A fitted model's guesses for known or invented materials (not simulated directly).

Nb8Mn4Ta15Hf5 (Pnnm) / ML-r2SCAN / maximum spin moment within an atomic sphere 2.68 μB
sodium cerate (C2/m) / ML-r2SCAN+rVV10 / maximum spin moment within an atomic sphere 0.82 μB
CuCoV2Ba2C2O13 (P2/c) / ML-r2SCAN / maximum spin moment within an atomic sphere 2.53 μB
NiZrB3 (Cmcm) / ML-r2SCAN / maximum spin moment within an atomic sphere 0.32 μB
AgVZr (Amm2) / ML-r2SCAN / maximum spin moment within an atomic sphere 1.50 μB
MnGe4N5 (I4/mmm) / ML-r2SCAN / maximum spin moment within an atomic sphere 3.49 μB
RhFe2Mg3Ge3 (Amm2) / ML-r2SCAN / maximum spin moment within an atomic sphere 2.58 μB
Y2Co3 (Immm) / ML-r2SCAN / maximum spin moment within an atomic sphere 1.69 μB
CuFeSrAs2 (I-4m2) / ML-r2SCAN / maximum spin moment within an atomic sphere 3.06 μB
Ni6Y2SiB (R-3m) / ML-r2SCAN / maximum spin moment within an atomic sphere 0.22 μB
CuMgF4 (I4/mcm) / ML-r2SCAN / maximum spin moment within an atomic sphere 0.79 μB
Ni2LiAs (Fm-3m) / ML-r2SCAN / maximum spin moment within an atomic sphere 0.26 μB
Ti8Mn6Co3N16 (I4/mmm) / ML-r2SCAN / maximum spin moment within an atomic sphere 3.38 μB
Re7Fe21NbTa3C4 (Cmmm) / ML-r2SCAN / maximum spin moment within an atomic sphere 2.61 μB
Cu2BaTi3P6O24 (P1) / ML-r2SCAN+U / maximum spin moment within an atomic sphere 0.83 μB
FeCaCuF6 (P42nm) / ML-r2SCAN+U / maximum spin moment within an atomic sphere 3.64 μB
Pd4Co2Ge5 (P2/m) / ML-r2SCAN / maximum spin moment within an atomic sphere 0.94 μB
Fe5Cu4Sc (P4/mmm) / ML-r2SCAN / maximum spin moment within an atomic sphere 2.84 μB
CoRa2Si2O7 (C2/c) / ML-r2SCAN+U / maximum spin moment within an atomic sphere 2.51 μB
Sr2NiTe3O12 (R-3m) / ML-r2SCAN+U / maximum spin moment within an atomic sphere 1.71 μB
Al3MnZr2 (P63/mmc) / ML-r2SCAN / maximum spin moment within an atomic sphere 3.47 μB
VZn16Pd2Pb (I4mm) / ML-r2SCAN / maximum spin moment within an atomic sphere 1.98 μB
CdMgNiF6 (P42nm) / ML-r2SCAN+U / maximum spin moment within an atomic sphere 1.76 μB
CoLi2 (Fd-3m) / ML-r2SCAN / maximum spin moment within an atomic sphere 1.81 μB